| compound | symmetry | case | functional | remark | result |
|---|---|---|---|---|---|
| amorphous titanium germanium silicon oxide (Ge/(Ti+Ge+Si) = 0.31, Si/(Ti+Ge+Si) = 0.2) | - | - | ML-r2SCAN with HSE06's shift | a learned potential made the glass; this method failed a lab check | predicted Tauc gap 4.48 eV |
| ordered K0.25Li2.75P | R-3m | - | ML-r2SCAN+rVV10 | - | K0 35.2 GPa |
| BaLaLiThS5 | Fmmm | (011) surface | ML-DFT (r2SCAN) | - | ionization potential 5.66 eV |
| SnSe2 | P-3m1 | Fe_Sn | ML-hybrid DFT (HSE06) | further charges may be stable | (1+/0) CTL above the VBM 0.13 eV |
| Ni(111)/single-layer GeS | - | - | ML-r2SCAN+rVV10 with HSE06 band edges | this method failed a lab check | n-type barrier height 0.93 eV |
| V4Mg3AmO12 | Im-3 | neutral Va_O, O-rich | ML-DFT (r2SCAN) | - | formation energy 4.79 eV |
| Na3CoCr3S8 | R-3m | (10-11) surface | ML-DFT (r2SCAN) | - | γ_surf 0.64 J/m2 |
| ZrCu4Si2 | P-62m | - | ML-DFT (r2SCAN) | - | formation energy per atom -0.36 eV/atom |
| Sr2Ge5 | Pmmn | (1 0 3)-oriented surface | ML-DFT (r2SCAN) | - | γ_surf 0.53 J/m2 |
| Fe5YP2 | Immm | - | ML-DFT (r2SCAN) | - | G 72 GPa |
| β-Al0.25In0.25Ga1.5O3/β-AlIn0.25Ga0.75O3 on a (010) β-Al0.5Ga1.5O3 substrate | - | - | an ML model of a dielectric-dependent hybrid with spin–orbit coupling | this method failed a lab check | VBO (β-Al0.25In0.25Ga1.5O3 relative to β-AlIn0.25Ga0.75O3) 0.11 eV |
| ErNa3Se3 | R-3 | (0001)-oriented surface | ML-DFT (r2SCAN) | - | γ_surf 0.30 J/m2 |
| Co2Lu3Ge7 | Cmmm | - | ML-DFT (r2SCAN) | - | formation energy per atom -0.49 eV/atom |
| Zn3La4Si | P4/mmm | (1 1 1)-oriented surface | ML-DFT (r2SCAN) | - | work function φ 3.01 eV |
| tetragonal Ga2AsP(112) [zincblende (110)]/monoclinic SrSiO3(11-1) stack | - | - | ML-r2SCAN+rVV10 with HSE06 band edges | - | VBO (Ga2AsP relative to SrSiO3) 3.85 eV |
| Mg | I4/mmm | isolated Hf impurity | ML-DFT (r2SCAN) | - | solution enthalpy referenced to the pure solute element 0.77 eV |
| La6CoRh | R-3 | - | ML-DFT (r2SCAN) | - | G 12.5 GPa |
| Fe2InAl3LiRa2N7 | P21 | - | ML-DFT (r2SCAN) | - | G 58 GPa |
| cubic Xe(111) on a cubic HfO2(110) substrate | - | - | ML-r2SCAN+rVV10 | this method failed a lab check | ideal work of separation (W_sep) 0.22 J/m2 |
| BeAcLaS4 | Imma | - | ML-hybrid DFT (HSE06) | - | electronic dielectric constant 5.39 |
| monolayer WSSe (S side down) on NiSi2(111) | - | - | ML-r2SCAN+rVV10 with HSE06 band edges | this method failed a lab check | n-type barrier height 0.54 eV |
| Sb4Se3S3 | Pmc21 | interstitial B | an ML model of the study of a defect (r2SCAN+rVV10, against HSE06's band edges) | further charges may be stable | defect formation energy (DFE) with EF at the center of the band gap, under defect-favoring growth conditions 0.65 eV |
| Pm-3m AuZn(100) on Pm-3m KMgH3(100) | - | - | ML-r2SCAN+rVV10 with HSE06 band edges | this method failed a lab check | n-type barrier height 1.17 eV |
| CoAsN2 | P63/mmc | - | ML-hybrid DFT (HSE06) | - | predicted band gap 0.73 eV |